A fitted model's guesses for real and hypothetical materials:

When AgGaZrO4 (I-4) is calculated with ML-r²SCAN, the high-frequency dielectric constant is 3.5. When the diamond-type C(110)/Co(0001) interface is calculated with ML-r2SCAN+rVV10 with HSE06 band edges, the Φ_Bn is 4.1 eV. When the MgAl2O4(001)/Bi(0001) interface is calculated with ML-r2SCAN+rVV10 with HSE06 band edges, the Φ_Bn is 3.5 eV. When F-43m InSb(110) on Fm-3m LiF(100) is calculated with ML-r2SCAN+rVV10 with HSE06 band edges, the VBO (InSb − LiF) is 5.1 eV. We ran ML-r2SCAN+rVV10 on the ZnIn2GeSb4 (103) surface (I-42m) and found that its ionization energy is 4.7 eV. We ran ML-r²SCAN on AgZrI3 (P-31m) and found that its r2SCAN-calculated ε_inf is 7.0. We ran ML-HSE06 on a learned potential's paths on silver vacancy (V_Ag) diffusion in AgNbTeO6 (P-31c) (ion charge: 3, path: the easiest) and found that its E_m is 0.9 eV. When a-Si25.8Ti8.1O62.8N3.3 is calculated with ML-r²SCAN (remark: a learned potential made the glass), the ΔE_f is -2.8 eV atom⁻¹. We ran ML-r2SCAN+rVV10 on hexagonal Hf5Ge3(10-10)/cubic SrTl(100) (remark: this method failed a lab check) and found that its interfacial work of separation is 2.5 J/m^2. When Sr3Hf2S7 (Cmmm) is calculated with ML-r2SCAN+rVV10, the electron band mass is 0.3 m_e. When Fr2RbAgSn2O6 (P4bm) is calculated with ML-HSE, the estimated E_g is 2.8 eV. When a-Si22.5Ti11.8Y3.8O37.1N24.8 is calculated with an ML model of a learned potential, the ρ is 3.4 g/cm^3.